Estimates, from a fitted model

# ML-estimated room-temperature thermal conductivity [W/(m K)]
Sr2AgBr5: 0.55
Na2DyYF8: 3.38
La25S27P6: 1.55
LaAgTe2: 0.90
Tl4Ga3Ag3Te12: 0.412
MgBiSe: 1.67
Zr5Si3P: 17.2
BaSrAsF: 1.50
Cs3Pr4Bi3Te3O9: 0.89
BAsH9C3F3: 1.66
Dy2Ge2Te7: 0.78
Cu3SbTe4: 6.0
Ba2Co12P7: 3.08
Gd12Co5Sb: 2.71
CuWO2 (R-3m): 6.9
Cu0.45Ag0.5In0.9P0.1Se2: 1.04
GeTe3Rh (R-3): 1.77
RbK2I3: 1.46
K0.7Rb0.3F: 2.51
TaI5: 0.69
Tb2Ni2Se5: 1.34
NiAsSe3 (R-3): 3.19
Ca2Ta4Cd3C3O21: 1.42
PrP2H2VO6 (C2/m): 2.45
Rb3Hf3Sb4: 3.51
Rb3Bi2I6Cl3: 0.236
Rb2NaBiIrF9: 0.63
Ce25P33Rh49: 3.24
AlSi1.88Ge0.12HO6: 4.09
BeAl1.95Rh0.05O4: 24.4
GeC: 536
Li0.6K0.4F: 4.34